# Neural-network predictions for known or invented materials (not simulated directly)

ML-DFT-r2SCAN predicts that Sc4Mo7Si6 [Im-3m] has an interband ε2 at 1 eV of 34.0.

ML-DFT-r2SCAN gives Pd2AgBi [P4/mmm] an interband ε2 at 1 eV of 37.0.

ML-DFT-r2SCAN predicts that HfSi4AgPd4 [R-3] has an interband ε2 at 1 eV of 29.9.

ML-DFT-r2SCAN gives ScCuZnAl [F-43m] an interband ε2 at 1 eV of 8.1.